Machine-learning estimates, not calculations

Crystal & Theory & Ideal work of separation (W_sep) [J/m2] \\
\hline
TaN(11-20) (P-62m)/tetragonal Zr2Si(001) interface & ML-predicted r2SCAN+rVV10 & 4.5 \\
cubic Co2MnSi(111)/orthorhombic PdGe(111) interface & ML-predicted r2SCAN+rVV10 & 3.7 \\
cubic BP(110)/Th3P4-type Th3Sb4(110) interface & ML-predicted r2SCAN+rVV10 & 1.5 \\
cubic FeNi3(100)/tetragonal MoO2(001) interface & ML-predicted r2SCAN+rVV10 & 3.1 \\